These calculated values have been blurred a little, so none is exact.

Note on the AlInP2 (112) [zincblende (110)]/KHgF3 (110) heterojunction: conduction band offset Ec(film) − Ec(substrate) with approximate r2SCAN+rVV10 with HSE06 band edges is about 1.2 eV.
For the TbNiSb (110)/Ba3P4 (100) heterojunction (remark: 4f levels left out), the approximate r2SCAN+rVV10 with HSE06 band edges conduction band offset Ec(film) − Ec(substrate) is -0.2 eV.
The short answer is that the approximate r2SCAN+rVV10 with HSE06 band edges conduction band offset Ec(film) − Ec(substrate) for the 6H SiC (0001)B/CaMg2N2 (0001) heterojunction is -0.72 eV.
In this work, the conduction band offset Ec(film) − Ec(substrate) for the SrTiO3 (100)/YN (100) heterojunction at the approximate r2SCAN+rVV10 with HSE06 band edges level is 0.3 eV.
The approximate r2SCAN+rVV10 with HSE06 band edges result for the conduction band offset Ec(film) − Ec(substrate) of the BaZnOS (010)/Ge (100) heterojunction is about 0.8 eV.
The approximate r2SCAN+rVV10 with HSE06 band edges functional places the conduction band offset Ec(film) − Ec(substrate) for Fm-3m NiO(100) on Fd-3m Si(100) at 1.2 eV.
The approximate r2SCAN+rVV10 with HSE06 band edges result for the conduction band offset Ec(film) − Ec(substrate) of the MgSe (100)/CaMg2As2 (0001) heterojunction is -0.85 eV.
The predicted conduction band offset Ec(film) − Ec(substrate) for the SiB3 (010)/TiS2 (0001) heterojunction, using approximate r2SCAN+rVV10 with HSE06 band edges, is about 1.4 eV.
The approximate r2SCAN+rVV10 with HSE06 band edges data give the conduction band offset Ec(film) − Ec(substrate) for the cubic ZnS (110)/SnO2 (100) heterojunction as 2.69 eV.
Here the conduction band offset Ec(film) − Ec(substrate) for the rhombohedral Ga2O3 (0001)/SiO2 (101) [P41212] heterojunction is given by approximate r2SCAN+rVV10 with HSE06 band edges as -2.2 eV.
The predicted conduction band offset Ec(film) − Ec(substrate) for the SiS2 (100)/MgF2 (101) heterojunction, using approximate r2SCAN+rVV10 with HSE06 band edges, is -2.05 eV.
